Machine-learning estimates for known or invented materials

ML PtS₂/AuIn₂(111) was studied in ML-r2SCAN+rVV10 with HSE06 band edges (remark: this method failed a lab check), where its ΦBn equals 0.81 eV.

ML SnSe/NiSi₂(111) was studied in ML-r2SCAN+rVV10 with HSE06 band edges (remark: this method failed a lab check), where its ΦBn equals 0.82 eV.

ML BiOCl/WSi₂(110) was studied in ML-r2SCAN+rVV10 with HSE06 band edges (remark: this method failed a lab check), where its ΦBn equals -0.42 eV.

Within ML-r2SCAN+rVV10 with HSE06 band edges, ML arsenene/NiAl(110) (remark: this method failed a lab check) is found to have a ΦBn of 0.66 eV.

Within ML-r2SCAN+rVV10 with HSE06 band edges, ML WS₂/Mg(0001) (remark: this method failed a lab check) is found to have a ΦBn of 0.45 eV.

ML phosphorene/Ni(110) was studied in ML-r2SCAN+rVV10 with HSE06 band edges (remark: this method failed a lab check), where its ΦBn equals 0.70 eV.

ML GeS/Ag(111) was studied in ML-r2SCAN+rVV10 with HSE06 band edges (remark: this method failed a lab check), where its ΦBn equals 0.90 eV.

ML MoSi₂N₄/Al(100) was studied in ML-r2SCAN+rVV10 with HSE06 band edges (remark: this method failed a lab check), where its ΦBn equals 0.65 eV.

ML PdSe₂/Co(0001) was studied in ML-r2SCAN+rVV10 with HSE06 band edges (remark: this method failed a lab check), where its ΦBn equals 1.05 eV.

Within ML-r2SCAN+rVV10 with HSE06 band edges, ML BiOI/Sn(100) (remark: this method failed a lab check) is found to have a ΦBn of -0.34 eV.

ML WSi₂N₄/TaN(100) was studied in ML-r2SCAN+rVV10 with HSE06 band edges (remark: this method failed a lab check), where its ΦBn equals 0.09 eV.

Within ML-r2SCAN+rVV10 with HSE06 band edges, ML GeS/CoSi₂(111) (remark: this method failed a lab check) is found to have a ΦBn of 1.29 eV.